Estimated by a model fitted to DFT

Calculations on a complex of a Sb dopant on a Ga site and a Sc dopant on a Ga site in zinc-blende GaAs with surrogate hybrid DFT (HSE06) yield a complex binding energy (Sb_Ga (q = +2) + Sc_Ga (q = 0) -> (Sb_Ga-Sc_Ga) (q = +2), energy released on pairing) of 0.01 eV.
Calculations on a complex of a Ni dopant on an Al site and a S dopant on an O site in α-Al2O3 with ML-hybrid DFT (HSE06) yield a complex binding energy (Ni_Al (q = -1) + S_O (q = 0) -> (Ni_Al-S_O) (q = -1), energy released on pairing) of 0.69 eV.
Calculations on a complex of a Ta dopant on an Y site and interstitial O in bixbyite Y2O3 with ML-predicted hybrid DFT (HSE06) yield a complex binding energy (Ta_Y (q = +2) + O_i (q = +1) -> (Ta_Y-O_i) (q = +3), energy released on pairing) of -0.45 eV.
Calculations on C on In's site next to interstitial H in bixbyite In2O3 (space group Ia-3) with ML-predicted hybrid DFT (HSE06) yield a complex binding energy (C_In (q = +1) + H_i (q = +1) + 2 e⁻ -> (C_In-H_i) (q = 0), energy released on pairing) of 1.32 eV.
With ML-estimated hybrid DFT (HSE06), we obtain for a complex of a B dopant on a Sn site and a Ga dopant on a Sn site in rutile SnO2 a complex binding energy (neutral pair from neutral constituents, energy released on pairing) of 1.02 eV.
Calculations on a complex of a C dopant on an O site and an interstitial Na atom in monoclinic Ga2O3 with ML-estimated hybrid DFT (HSE06) yield a complex binding energy (Fermi level at the host's own trapped hole's level, energy released on pairing) of -1.8 eV.
With ML-estimated hybrid DFT (HSE06), we obtain for a complex of a substitutional Be dopant and a substitutional Be dopant in cubic diamond (C) a complex binding energy (Be_C (q = -1) + Be_C (q = 0) -> (Be_C-Be_C) (q = -1), energy released on pairing) of 3.39 eV.
With ML-estimated hybrid DFT (HSE06), we obtain for a complex of an Al dopant on a Si site and a Cl dopant on a C site in 4H-SiC (space group P6_3mc) a complex binding energy (Al_Si (q = -1) + Cl_C (q = +1) -> (Al_Si-Cl_C) (q = 0), energy released on pairing) of 1.33 eV.